In place of calculations or measurements, all entries below give a machine-learned model's estimate of what the named method would yield. Some random noise has been added.

Within the estimated r2SCAN approximation, the best-site segregation energy for an extra Al atom between lattice sites located at the SiGe(001)/a-ScTaO4 boundary (remark: an idealized interface; a learned potential made the glass) takes the value -4.6 eV.
If estimated HSE06 is used for the complex formed by Co replacing Ti and interstitial Hf in tetragonal strontium titanate, the resulting binding energy (positive if they attract) (between neutral defects) is 6.53 eV.
Turning to the vacancy-dopant cluster Se2SnV in silicon (remark: all defects neutral), the estimated HSE06 overall binding energy amounts to 6.21 eV.
Going by estimated HSE06, the binding energy (positive if they attract) (between neutral defects) for Zn on B's site next to interstitial N in cubic BAs should be 0.9 eV.
For a vanadium interstitial neighboring substitutional aluminum in diamond-cubic germanium, the estimated HSE06 pairing energy (neutral defects, energy cost of separating the pair) is 1.4 eV.
Next is Br on C's site next to interstitial Ag in 4H-SiC (P63mc), where estimated HSE06 puts the binding energy (positive if they attract) (between neutral defects) at 0.7 eV.
For the pairing energy (energy cost of separating the pair) for neutral defects for B-site Zn adjacent to interstitial Ta in cubic boron arsenide (#216), the estimated HSE06 value is about 1.86 eV.
With estimated HSE06, the binding energy for neutral defects (positive means attraction) for the carbon–niobium complex (C<sub>i</sub>–Nb<sub>Si</sub>) in zincblende SiGe (an ordered alloy) is 2.52 eV.
The work of separation obtained with estimated r2SCAN for the interface between Pd(001) and PtCoO2(11-20) (delafossite type) containing F at 1/3 monolayer coverage (remark: not checked against measurements) is about 1.5 J/m².
For the As-on-Si substitution at the Si(110) face beneath a layer of LaGe (relaxed from COD 7222537) (remark: an idealized interface), we find the estimated r2SCAN minimum segregation energy (interface minus semiconductor interior, at the most favourable site) to be -1.2 eV.
For a system consisting of the zirconium–hafnium complex (Zr(Si)–Hf(Ge)) in zincblende SiGe (ordered alloy), the estimated HSE06 complex binding energy for neutral pair from neutral constituents (> 0 is attractive) is 2.37 eV.
